Surrogate-model predictions

ML-estimated r2SCAN+rVV10 predicts that indium antimonide (110) (F-43m) grown on YNiSb (110) (F-43m) has a work of separation of 1.8 J/m².
ML-estimated r2SCAN+rVV10 predicts that titanium disilicide (001) (Cmcm) grown on Zr5Al3C (10-10) (P63/mcm) has a work of separation of 3 J/m².
ML-estimated r2SCAN+rVV10 predicts that silver (110) (Fm-3m) grown on BiTi8O7 (010) (Cmmm) has a work of separation of 1.6 J/m².
ML-estimated r2SCAN+rVV10 predicts that trititanium aluminide (0001) (P63/mmc) grown on yttrium phosphate (110) (I41/amd) (remark: this method failed a lab check: work of separation) has a work of separation of 1.8 J/m².
ML-estimated r2SCAN+rVV10 predicts that sodium (111) (Im-3m) grown on gallium selenide (0001) (P63/mmc) (remark: this method failed a lab check: work of separation) has a work of separation of 0.5 J/m².
ML-estimated r2SCAN+rVV10 gives ZrRu (100) (Pm-3m) grown on Zr3GeO8 (001) (I-42m) (remark: this method failed a lab check: work of separation) a work of separation of 3.9 J/m².
ML-estimated r2SCAN+rVV10 predicts that TaNi3 (010) (Pmmn) grown on copper (110) (Fm-3m) has a work of separation of 4.2 J/m².
ML-estimated r2SCAN+rVV10 predicts that Mo3B2 (201) (P4/mbm) grown on chromium (110) (Im-3m) has a work of separation of 5.1 J/m².
ML-estimated r2SCAN+rVV10 predicts that CoAl(110) on SiC(110) (zinc blende structure) (remark: this method failed its lab check) has a work of separation of 3 J/m².
ML-estimated r2SCAN+rVV10 predicts that AgLaOS (001) (P4/nmm) grown on BiCuS2 (001) (Pnma) has a work of separation of 0.9 J/m².
ML-estimated r2SCAN+rVV10 gives niobium digermanide (0001) (P6222) grown on Cu3Al (100) (Pmmn) a work of separation of 3 J/m².
ML-estimated r2SCAN+rVV10 predicts that Gd2BiO2 (001) (I4/mmm) grown on iron platinum (001) (P4/mmm) has a work of separation of 3.5 J/m².
ML-estimated r2SCAN+rVV10 predicts that Nb5Te4 (110) (I4/m) grown on TiGa3 (101) (I4/mmm) has a work of separation of 1.4 J/m².
ML-estimated r2SCAN+rVV10 predicts that gadolinium antimonide (100) (Fm-3m) grown on iron trigallide (001) (P42/mnm) (remark: this method failed a lab check: work of separation) has a work of separation of 1.7 J/m².
ML-estimated r2SCAN+rVV10 gives tantalum nitride (100) (Fm-3m) grown on magnesium fluoride (110) (P42/mnm) (remark: this method failed a lab check: work of separation) a work of separation of 1.2 J/m².
ML-estimated r2SCAN+rVV10 predicts that TiRe (111) (Pm-3m) grown on cobalt (0001) (P63/mmc) has a work of separation of 4.4 J/m².
ML-estimated r2SCAN+rVV10 predicts that Y3Ge5 (001) (Fdd2) grown on FeAl3Si2 (001) (Pbcn) has a work of separation of 2.2 J/m².
ML-estimated r2SCAN+rVV10 predicts that barium titanate (100) (Amm2) grown on strontium hafnate (101) (Pnma) has a work of separation of 3.1 J/m².
ML-estimated r2SCAN+rVV10 gives ThRh3 (110) (Pm-3m) grown on V3B2 (201) (P4/mbm) a work of separation of 5.3 J/m².
ML-estimated r2SCAN+rVV10 gives R-3m B13C2(01-12) on Fm-3m K2O(110) (remark: this method failed a lab check: work of separation) a work of separation of 1.5 J/m².
ML-estimated r2SCAN+rVV10 predicts that Pm-3m LiTl(111) on P63/mmc Os(10-11) has a work of separation of 3.1 J/m².
ML-estimated r2SCAN+rVV10 gives rubidium auride (110) (Pm-3m) grown on copper(I) bromide (110) (F-43m) a work of separation of 0.5 J/m².
ML-estimated r2SCAN+rVV10 predicts that Au(001) on Mg-ended KMgF3(001) (cubic perovskite structure) (remark: this method failed a lab check: a work of adhesion's change between two substrates) has a work of separation of 0.5 J/m².
ML-estimated r2SCAN+rVV10 gives P-3m1 MgBe2N2(10-11) on P21/m HfSe3(001) a work of separation of 0.6 J/m².